Learned estimates of DFT results for real and hypothetical materials.

## triclinic Zn$_{3}$In$_{2}$O$_{6}$ (P$\bar{1}$)
ML-r2SCAN+rVV10 results
predicted E$_{g}$: 1.36 eV

## amorphous lanthanum silicon oxide (Si/(La+Si) = 0.39)
an ML model of a learned potential results
mass density (ρ): 5.03 g/cm3

## orthorhombic Ir$_{3}$Ga$_{2}$BeTh$_{3}$ (Pmmn)
ML-r2SCAN meta-GGA results
shear elastic modulus: 36.3 GPa

## TiAl(101) on SnO2(101) (rutile structure)
ML-r2SCAN+rVV10 with HSE06 band edges results
Schottky barrier Φ$_{n}$: -0.37 eV

## Ti8VBi2 (Immm)
ML-r2SCAN, quasi-harmonic to first order results
r²SCAN orientation-averaged coefficient of linear thermal expansion at room temperature: 10.1 ×10⁻⁶ K⁻¹

## interface of SrHfO$_{3}$ with KSb$_{0.5}$Ta$_{0.5}$O$_{3}$ on a (001) LaScO$_{3}$ substrate
an ML model of a dielectric-dependent hybrid with spin–orbit coupling results
remark: this method failed a lab check
valence band lineup (SrHfO$_{3}$ measured from KTa$_{0.5}$Sb$_{0.5}$O$_{3}$): -0.07 eV

## amorphous TaSrSiON (20 at.% Ta, 12.1 at.% Sr, 7 at.% Si, 30.4 at.% O and 30.4 at.% N)
ML-r2SCAN+rVV10 results
remark: a learned potential made the glass
E$_{form}$: -2.20 eV per atom

## amorphous indium zinc tin germanium oxide (Zn/(In+Zn+Sn+Ge) = 0.21, Sn/(In+Zn+Sn+Ge) = 0.14, Ge/(In+Zn+Sn+Ge) = 0.1)
ML-r2SCAN+rVV10 results
remark: a learned potential made the glass
mass density (ρ): 6.41 g/cm3

## La5Sc4Bi6O20F5 (P4/mmm), (001) surface
ML-r2SCAN meta-GGA results
surface energy per unit area: 0.52 J/m²

## orthorhombic Ni$_{31}$RhTi$_{16}$ (Fmm2)
ML-r2SCAN meta-GGA results
bulk modulus K: 198 GPa

## monoclinic SnCaAsP (Cc)
ML-r2SCAN+rVV10 results
CBM effective mass: 0.31 m_0

## tetragonal Sr$_{2}$TiO$_{4}$(110) on a tetragonal CuInS$_{2}$(110) substrate, lattice match 2
ML-r2SCAN+rVV10 with HSE06 band edges results
valence band lineup (Sr$_{2}$TiO$_{4}$ measured from CuInS$_{2}$): -2.13 eV

## monoclinic C$_{23}$H$_{14}$N$_{2}$ (P2$_{1}$), interstitial N
ML-r2SCAN+rVV10 with HSE06 band edges results
remark: further charges may be stable
(0/-) charge transition level above the VBM: 2.22 eV

## amorphous Si27Sn66Te7
ML-r2SCAN+rVV10 results
remark: a learned potential made the glass
Young's modulus: 53 GPa

## Tl4Au6Se5 (P31m), P on Se's site
ML-DD-RSH-CAM results
remark: further charges may be stable
(0/-) charge transition level above the VBM: 0.50 eV

## orthorhombic Sr$_{3}$As$_{4}$ (Fdd2), N dopant on an As site, under the most favorable growth conditions for the defect
ML-r2SCAN+rVV10 with HSE06 band edges results
remark: further charges may be stable
defect formation energy at mid-gap: 2.25 eV